{"compound": "Sn2Na2Se5", "space_group": "C2/c", "method": "ML-r2SCAN+rVV10", "highest phonon frequency [cm-1]": 252}
{"compound": "In4Sc", "space_group": "I4/mmm", "method": "ML-r2SCAN", "highest phonon frequency [cm-1]": 197}
{"compound": "GaMgSb", "space_group": "Pnma", "method": "ML-r2SCAN+rVV10", "highest phonon frequency [cm-1]": 256}
{"compound": "TiEr36Sb14P", "space_group": "Cmmm", "method": "ML-r2SCAN", "highest phonon frequency [cm-1]": 218}
{"compound": "TiNi2O5", "space_group": "P-1", "method": "ML-r2SCAN+U", "highest phonon frequency [cm-1]": 802}
{"compound": "Zr2Rh2O7", "space_group": "Fd-3m", "method": "ML-r2SCAN+rVV10", "highest phonon frequency [cm-1]": 736}
{"compound": "CoSrF4", "space_group": "Cc", "method": "ML-r2SCAN+U", "highest phonon frequency [cm-1]": 516}
{"compound": "Na(AsF6)2", "space_group": "P-1", "method": "ML-r2SCAN+rVV10", "highest phonon frequency [cm-1]": 783}
{"compound": "MnZn3F8", "space_group": "Cm", "method": "ML-r2SCAN+U", "highest phonon frequency [cm-1]": 571}
{"compound": "Sn3Co5Fe2CrBa", "space_group": "I4mm", "method": "ML-r2SCAN", "highest phonon frequency [cm-1]": 282}
{"compound": "magnesium tin nitride (MgSnN2)", "space_group": "P3m1", "method": "ML-r2SCAN", "highest phonon frequency [cm-1]": 715}
{"compound": "BaSnGe3O9", "space_group": "P-6c2", "method": "ML-r2SCAN", "highest phonon frequency [cm-1]": 926}
{"compound": "TiCu2AgS4", "space_group": "P-42m", "method": "ML-r2SCAN", "highest phonon frequency [cm-1]": 419}
{"compound": "B2Pd2Au6F3", "space_group": "P-6m2", "method": "ML-r2SCAN", "highest phonon frequency [cm-1]": 961}
{"compound": "InLiAgTlSe4", "space_group": "C2", "method": "ML-r2SCAN+rVV10", "highest phonon frequency [cm-1]": 342}
{"compound": "LaPr7GaB7O24", "space_group": "P-1", "method": "ML-r2SCAN", "highest phonon frequency [cm-1]": 1375}
{"compound": "TaScB2O2", "space_group": "Pmn21", "method": "ML-r2SCAN", "highest phonon frequency [cm-1]": 914}
{"compound": "AcYO3", "space_group": "Cmcm", "method": "ML-r2SCAN+rVV10", "highest phonon frequency [cm-1]": 617}
{"compound": "ZnNaBO3", "space_group": "P-1", "method": "ML-r2SCAN", "highest phonon frequency [cm-1]": 1420}
{"compound": "Br6MoNbS8", "space_group": "P-4m2", "method": "ML-r2SCAN", "highest phonon frequency [cm-1]": 490}
{"compound": "Ag2RbPO4", "space_group": "Fdd2", "method": "ML-r2SCAN", "highest phonon frequency [cm-1]": 1046}
{"compound": "Ca3C3Te", "space_group": "C2221", "method": "ML-r2SCAN", "highest phonon frequency [cm-1]": 1722}
{"compound": "L1₂-ordered AgPd3", "method": "ML-r2SCAN", "highest phonon frequency [cm-1]": 214}
{"compound": "MnV14Cu2AgS20", "space_group": "I222", "method": "ML-r2SCAN", "highest phonon frequency [cm-1]": 396}
{"compound": "PtFeAsO4", "space_group": "Cmcm", "method": "ML-r2SCAN+U", "highest phonon frequency [cm-1]": 819}
{"compound": "Nb2NS", "space_group": "P63/mmc", "method": "ML-r2SCAN", "highest phonon frequency [cm-1]": 566}
{"compound": "ZrNbS5", "space_group": "P21/m", "method": "ML-r2SCAN+rVV10", "highest phonon frequency [cm-1]": 510}
{"compound": "Ni3CuMg13GeO19", "space_group": "C2/c", "method": "ML-r2SCAN", "highest phonon frequency [cm-1]": 690}
{"compound": "TaPd2AgS4", "space_group": "P-42m", "method": "ML-r2SCAN", "highest phonon frequency [cm-1]": 407}
{"compound": "CuPdSi", "space_group": "Pnma", "method": "ML-r2SCAN", "highest phonon frequency [cm-1]": 365}
{"compound": "Rh8IrCu7Zn8", "space_group": "F-43m", "method": "ML-r2SCAN", "highest phonon frequency [cm-1]": 250}
{"compound": "SrS2F10", "space_group": "C2/c", "method": "ML-r2SCAN+rVV10", "highest phonon frequency [cm-1]": 825}